ML estimates

1. Si4TaTe4 [I4/m], neutral tellurium vacancy (V(Te)), Te-rich conditions: ML-r2SCAN meta-GGA formation energy 1.93 eV
2. Mg2Ti3V6Fe2S5O18 [Pnma], neutral Mg vacancy, Mg-rich: ML-r²SCAN+U formation energy 4.54 eV
3. AcBi3Fe4O12 [Pm], neutral oxygen vacancy (V(O)), O-rich conditions: ML-r²SCAN+U formation energy 3.75 eV
4. Na2Si2O5 [P21/c], neutral oxygen vacancy (V(O)), O-rich conditions: ML-r2SCAN meta-GGA formation energy 5.66 eV